Properties predicted by machine learning for real and hypothetical materials (not simulated directly).

| crystal | method | remark | φBn [eV] |
|---|---|---|---|
| Bi₂Se₃ monolayer on a W(110) electrode | ML-r2SCAN+rVV10 with HSE06 band edges | this method failed a lab check | -0.4 |
| MoSSe monolayer (S side down) on an As(0001) electrode | ML-r2SCAN+rVV10 with HSE06 band edges | this method failed a lab check | 0.2 |